# Machine-learning estimates (not calculations)

At the ML-r2SCAN+rVV10 level, BaSe in Fm-3m (at 300 K) shows a lattice thermal conductivity κ_pure of isotopically pure material of 10.2 W/m-K.
At the ML-r2SCAN level, BaO3 in Aea2 (T/K = 300) shows a lattice thermal conductivity κ_pure of isotopically pure material of 1.88 W/m-K.
According to ML-r2SCAN, MgWTa2N6 in R3m (temperature: 300) has a direction-averaged phonon thermal conductivity of the isotopically pure crystal at 300 K from the Boltzmann transport equation with r2SCAN of 12.4 W/m-K.
According to ML-r2SCAN, KGdPdO3 in C2/m (T/K = 300) has a lattice thermal conductivity κ_pure of isotopically pure material of 3.9 W/m-K.
At the ML-r2SCAN+U level, LaFe3(GdO3)4 in C2 (at 300 K) shows a lattice thermal conductivity κ_pure of isotopically pure material of 3.7 W/m-K.
According to ML-r2SCAN, LiSrP in P42/mmc (T/K = 300) has a lattice thermal conductivity κ_pure of isotopically pure material of 5.0 W/m-K.
At the ML-r2SCAN+rVV10 level, Tl2MoSe4 in P31m (temperature: 300) shows a direction-averaged phonon thermal conductivity of the isotopically pure crystal at 300 K from the Boltzmann transport equation with r2SCAN of 0.43 W/m-K.
According to ML-r2SCAN, KCuGeSe3 in P4cc (temperature: 300) has a direction-averaged phonon thermal conductivity of the isotopically pure crystal at 300 K from the Boltzmann transport equation with r2SCAN of 0.56 W/m-K.
According to ML-r2SCAN+rVV10, NaCrSnS4 in Pm (temperature: 300) has a direction-averaged phonon thermal conductivity of the isotopically pure crystal at 300 K from the Boltzmann transport equation with r2SCAN of 4.5 W/m-K.
According to ML-r2SCAN, C8H7NO4 in P21/c (T/K = 300) has a lattice thermal conductivity κ_pure of isotopically pure material of 1.55 W/m-K.
According to ML-r2SCAN, SrEu2F8 in C2 has a direction-averaged phonon thermal conductivity of the isotopically pure crystal at 300 K from the Boltzmann transport equation with r2SCAN of 2.09 W/m-K.
According to ML-r2SCAN, Sr2InTaO6 in P21/c has a direction-averaged phonon thermal conductivity of the isotopically pure crystal at 300 K from the Boltzmann transport equation with r2SCAN of 4.1 W/m-K.
According to ML-r2SCAN, ZnMg2Te3 in Cmc21 (temperature: 300) has a direction-averaged phonon thermal conductivity of the isotopically pure crystal at 300 K from the Boltzmann transport equation with r2SCAN of 9.8 W/m-K.
According to ML-r2SCAN+U+rVV10, InCrBr6 in C2 (at 300 K) has a lattice thermal conductivity κ_pure of isotopically pure material of 1.86 W/m-K.
According to ML-r2SCAN+U, LiCrSi2O6 in C2/c (T/K = 300) has a lattice thermal conductivity κ_pure of isotopically pure material of 8.0 W/m-K.
At the ML-r2SCAN+rVV10 level, LuOF in R-3m (temperature: 300) shows a direction-averaged phonon thermal conductivity of the isotopically pure crystal at 300 K from the Boltzmann transport equation with r2SCAN of 6.7 W/m-K.
At the ML-r2SCAN+rVV10 level, NbSe2Br2 in P-1 shows a direction-averaged phonon thermal conductivity of the isotopically pure crystal at 300 K from the Boltzmann transport equation with r2SCAN of 3.7 W/m-K.
According to ML-r2SCAN, LiSrHf2F11 in I4/m (T/K = 300) has a lattice thermal conductivity κ_pure of isotopically pure material of 1.93 W/m-K.
At the ML-r2SCAN level, Ba2SrSn6O15 in I4/mcm (T/K = 300) shows a lattice thermal conductivity κ_pure of isotopically pure material of 4.7 W/m-K.
According to ML-r2SCAN, Ba2Sn(CN2)N2 in P-3m1 (temperature: 300) has a direction-averaged phonon thermal conductivity of the isotopically pure crystal at 300 K from the Boltzmann transport equation with r2SCAN of 2.08 W/m-K.
According to ML-r2SCAN+rVV10, Rb4La3ScS8 in R-3m (T/K = 300) has a lattice thermal conductivity κ_pure of isotopically pure material of 2.26 W/m-K.
At the ML-r2SCAN level, BeTeO4 in Cmmm (temperature: 300) shows a direction-averaged phonon thermal conductivity of the isotopically pure crystal at 300 K from the Boltzmann transport equation with r2SCAN of 43 W/m-K.
At the ML-r2SCAN level, Ba3Ra2Ca10O15 in P-1 (T/K = 300) shows a lattice thermal conductivity κ_pure of isotopically pure material of 1.86 W/m-K.
According to ML-r2SCAN, WMoI4 in Cmc21 (T/K = 300) has a lattice thermal conductivity κ_pure of isotopically pure material of 0.67 W/m-K.